Estimates for ideal, clean interfaces

Na(110) on LaGaO3(100) (orthorhombic perovskite structure) by surrogate r2SCAN+rVV10 (remark: this method failed a lab check: a work of adhesion's change between two substrates) -> ideal work of separation 0.92 J m⁻²
Fm-3m Ni(111) on F-43m AlSb(111)A by surrogate r2SCAN+rVV10 (remark: this method failed a lab check: work of separation) -> ideal work of separation 2.52 J m⁻²
TeO2(101)/B(10-11) stack by surrogate r2SCAN+rVV10 -> ideal work of separation 2.96 J m⁻²
Pbam Ru5Si3(010) on P6/mmm ThNi2(10-10) by surrogate r2SCAN+rVV10 -> ideal work of separation 4.91 J m⁻²
GeSe(100)/BaO2(001) stack by surrogate r2SCAN+rVV10 -> ideal work of separation 0.43 J m⁻²
Co2FeGa(100)/tetragonal PbTiO3(100) stack by surrogate r2SCAN+rVV10 (remark: this method failed a lab check: work of separation) -> ideal work of separation 2.45 J m⁻²
Al(111) on MoN(0001) (δ-MoN structure) by surrogate r2SCAN+rVV10 (remark: this method has passed no lab check, and failed one on pairs that react) -> ideal work of separation 3.09 J m⁻²
Mo2N(101)/Ar(110) stack by surrogate r2SCAN+rVV10 (remark: this method failed a lab check: work of separation) -> ideal work of separation 0.26 J m⁻²